Estimates for ideal, clean interfaces

Q: What does ML-r2SCAN+rVV10 give for a film of Tb(10-10) (P63/mmc) on Ti2GaN(0001) (P63/mmc)?
A: The W_sep is 2.93 J m⁻².

Q: What does ML-r2SCAN+rVV10 give for a film of ZrRh3(111) (Pm-3m) on NiPS3(001) (C2/m) (remark: this method failed a lab check: work of separation)?
A: The W_sep is 1.82 J m⁻².

Q: What does ML-r2SCAN+rVV10 give for a film of Ac(111) (Fm-3m) on Ti8C5(0001) (R-3m)?
A: The W_sep is 2.99 J m⁻².

Task: estimate the ML-r2SCAN+rVV10 result for Fd-3m LiGa(110) on R-3m KErTe2(10-14) (remark: this method failed a lab check: work of separation).
Answer: W_sep 0.71 J m⁻²

Task: estimate the ML-r2SCAN+rVV10 result for a film of Ag(111) (Fm-3m) on ErMg(111) (Pm-3m).
Answer: W_sep 2.21 J m⁻²

Task: estimate the ML-r2SCAN+rVV10 result for a film of Co2MnGa(100) (Fm-3m) on Al(100) (Fm-3m).
Answer: W_sep 4.96 J m⁻²

Task: estimate the ML-r2SCAN+rVV10 result for a film of TiSi2(010) (Cmcm) on Lu(0001) (P63/mmc).
Answer: W_sep 3.76 J m⁻²

Q: What does ML-r2SCAN+rVV10 give for a film of Zr3Te(101) (I-4) on Sn(100) (I41/amd)?
A: The W_sep is 2.02 J m⁻².